Surrogate-model predictions

compound, theory, remark, work of separation [J/m²]
Au2O3(100) on a Cu3PSe4(010) substrate, ML-predicted r2SCAN+rVV10, -, 1.59
Ti3AlC2(0001) on a PtTe(0001) substrate, ML-predicted r2SCAN+rVV10, -, 2.69
HfB2(0001) on a Cu3Al(100) substrate, ML-predicted r2SCAN+rVV10, -, 4.24
SrN6(001) on a CuRhO2(10-11) substrate, ML-predicted r2SCAN+rVV10, -, 1.09
Ni2Si(101) covered by Hf(0001), ML-predicted r2SCAN+rVV10, "this method has passed no lab check, and failed one on pairs that react", 4.46
Mo(100) on a Sr(10-10) substrate, ML-predicted r2SCAN+rVV10, -, 1.81
ScGe(010) on a SrN2O6(100) substrate, ML-predicted r2SCAN+rVV10, this method failed a lab check: work of separation, 2.76
P4/mmm TaRu(110) on Pm-3n Mo3Si(100), ML-predicted r2SCAN+rVV10, -, 4.97
Pd7Se4(010) on a ZnPdF6(01-12) substrate, ML-predicted r2SCAN+rVV10, this method failed a lab check: work of separation, 1.09
V3B2(110) on a Mo(100) substrate, ML-predicted r2SCAN+rVV10, -, 5.19
Pnnm FeSe2(001) on Fm-3m K2O(110), ML-predicted r2SCAN+rVV10, -, 0.91
PtSi(011) on a BaSnO3(110) substrate, ML-predicted r2SCAN+rVV10, this method failed a lab check: work of separation, 2.11